Approximate values from a learned model for known or invented materials

[ML-DFT (r2SCAN)] Ca3Zn2BiAl6 (space group R-3m, No. 166): E_coh = 3.04 eV per atom
[ML-r2SCAN+rVV10] K3Tl3MgF8 (space group R-3m, No. 166): spin-orbit-corrected formation energy per atom = -2.65 eV per atom
[ML-DFT (r2SCAN)] Ta2Se3S8 (space group Pbam, No. 55): mean polar LO phonon energy = 26.3 meV
[ML-DFT (r2SCAN)] ordered Ba0.6Sr0.4 (space group Cmcm, No. 63): C11 = 21 GPa
[ML-r2SCAN shifted to the HSE06 gap] Na4Ce3Hf7O22 (space group I-42d, No. 122): refractive index at 589 nm = 2.07
[ML-DFT (r2SCAN)] Th3Os2Ga2 (space group Immm, No. 71): total magnetic moment per atom = 0.000 Bohr magnetons per atom
[ML-DFT (r2SCAN)] Y2NiAl3 (space group P63/mmc, No. 194): C33 = 183 GPa
[ML-DFT (r2SCAN)] Pd2Cu3 (space group P4/nmm, No. 129): interband imaginary permittivity ε″ at 1.25 eV = 30.5
[ML-DFT (r2SCAN)] Mg15ScPt7Pb14 (space group P4/mmm, No. 123): mean acoustic wave velocity = 1.62 km/s
[ML-DFT (r2SCAN)] Ca3Sn2InAl6 (space group R-3m, No. 166): resistivity scaling figure of merit ρλ for the best axis = 15.1 ×10⁻¹⁶ Ω m²
[ML-DFT (r2SCAN)] Ag8AuSe4Te3 (space group R-3m, No. 166): absorptive part ε2 of the interband dielectric function averaged from 800 to 2500 nm = 18.3
[ML-DFT (r2SCAN)] RhCaAuAl (space group P4mm): C_abs/V of a small sphere in water (700–1350 nm) = 4.75 μm²/μm³
[ML-r2SCAN+U] CrTa2O5N (space group Pmn21, No. 31), 300 K: κL along c = 12.6 W/(m·K)
[ML-DFT (r2SCAN)] Zr3Ni2Ag3 (space group P-62m, No. 189): dip reflectivity R_dip = 47.4 %
[ML-DFT (r2SCAN)] Hf8Sn3SeS4 (space group R-3m, No. 166): C13 = 87 GPa
[ML-DFT (r2SCAN)] NbRu2Pt3 (space group P4/mmm): CIE 1976 lightness = 86.2